Output of a DFT surrogate for known or invented materials:

Crystal  Space group  Case  Theory  Remark  Result
SnCdTl2S4(001)  No. 121  from the bulk band edges  ML-hybrid DFT (HSE06)  -  ionisation energy 4.93 eV
sodium dimolybdate  No. 2  -  ML-DFT (r2SCAN)  -  effective mass (holes) 9.6 m₀
amorphous B56Al44 oxide  -  -  ML-r2SCAN+rVV10  a learned potential made the glass  volumetric mass density 2.41 g cm⁻³
stack of two AgNH3Br monolayers  -  -  ML-r2SCAN+rVV10  this method failed a lab check  work of separation 0.325 J/m2
stack of two Ta2O5 monolayers  -  -  ML-r2SCAN+rVV10  this method failed a lab check  work of separation 0.434 J/m2
vanadium nitride  No. 187  -  ML-DFT-PBEsol  -  ρ(300 K) 17.8 μΩ cm
Fe2MoW3S6O6  R-3m  O vacancy, in the growth that favours it most  ML-r2SCAN+rVV10 with HSE06 band edges  further charges may be stable  formation energy for E_F in the middle of the band gap 1.91 eV
amorphous Mo72Nb28 oxide  -  -  ML-r2SCAN+rVV10  a learned potential made the glass  volumetric mass density 4.38 g cm⁻³
CoFe3B3  No. 62  neutral boron vacancy defect, boron chemical potential at its upper limit  ML-DFT (r2SCAN)  -  energy of formation 0.99 eV
C10H12O4N2  No. 2  -  ML-r2SCAN+rVV10  -  average electron effective mass 4.1 m₀
GaV3K4O11  No. 7  -  ML-DFT (r2SCAN)  -  formation energy per atom -2.45 eV per atom
boron oxide (01−11)–aluminum (001) interface  -  -  ML-r2SCAN+rVV10 with HSE06 band edges  -  φ_Bn 2.96 eV
H26C28S3BrN11  No. 25  -  ML-r2SCAN+rVV10  without LO-TO splitting  highest phonon wavenumber at q = 0 (without LO–TO splitting) 3483 cm-1
iridium ditelluride in contact with beryllium telluride (110)  -  -  ML-DFT (r2SCAN)  -  interface energy E_int 0.81 J/m2
Pm-3m TiIr3 (110)/Immm Na2PtO2 (011) interface  -  -  ML-r2SCAN+rVV10 with HSE06 band edges  this method failed a lab check  φ_Bn 1.40 eV
amorphous Al59Si34Y7 oxide  -  -  ML-hybrid DFT (HSE06)  a learned potential made the glass  predicted band gap including tail states 5.57 eV
F-43m boron arsenide (100)/P4/nmm Bi2OS2 (001)  -  -  ML-r2SCAN+rVV10 with HSE06 band edges  -  ΔE_v (film relative to the substrate) 1.20 eV
Sr2SbO3N(001)  No. 62  -  ML-DFT (r2SCAN)  -  ionisation energy 3.75 eV
Ti8MnGe2  Immm  (310) surface  an ML model of the study of adsorption in HSE06+D4 (starting from r2SCAN's structures)  -  ΔE_ads(COOH) at the HSE06-D4 level -3.38 eV
AlAu2MgSr(100)  No. 119  -  ML-RPBE  -  H adsorption energy (RPBE) -0.20 eV
MoLiSb2O8  No. 65  T = 300 K  ML-r2SCAN+U  -  isotopically pure κ_ph 17.1 W/m-K
V2Ti3O9(100)  No. 15  from the bulk band edges  ML-r2SCAN+U  -  ionisation energy 5.73 eV
amorphous Si0.89La0.11O1.08N0.58  -  -  an ML model of a learned potential  -  volumetric mass density 3.09 g cm⁻³
body-centered cubic molybdenum  -  Co as a dilute alloying solute  ML-DFT (r2SCAN)  -  solution enthalpy referenced to the pure solute element 0.89 eV
MoHfO4(100)  No. 2  -  ML-DFT (r2SCAN)  -  γ_surf 1.43 J/m2
amorphous Te66Si21As13  -  -  ML-r2SCAN+D3  a learned potential made the glass  E_form 0.05 eV per atom
a-HfO2/crystalline Nb3AlN4 interface  -  -  ML-DFT (r2SCAN)  a learned potential made the glass; this method failed a lab check  EWF 4.03 eV
ordered Hf0.25Zr0.75O2  No. 1  niobium dopant on a hafnium site  ML-hybrid DFT (HSE06)  further charges may be stable  (0/−1) defect level above the top of the valence band 4.21 eV
Ni3Pd11Sb2  Pmmn  -  ML-DFT (r2SCAN)  -  modulus of rigidity 48.0 GPa
ZnBi4La2Sb3  No. 115  -  ML-DFT (r2SCAN)  -  unscreened plasma frequency 4.21 eV
Hf3Te(110)  No. 82  -  ML-BEEF-vdW, on RPBE's structures  -  adsorption energy ΔE_H calculated with the BEEF-vdW functional -0.81 eV
Cr9O7N2  No. 187  -  ML-DFT-PBEsol  -  ρ(300 K) 78 μΩ cm